Predictions of a model fitted to DFT for materials that may not exist

Calculations on triclinic CaZn2Cu3F12 (P1) with ML-DFT-r2SCAN yield a r2SCAN-calculated ε_inf of 2.50. With ML-DFT-HSE06, we obtain for orthorhombic Ca4PtHf3O12 (Cmm2) an ε∞ of 4.14.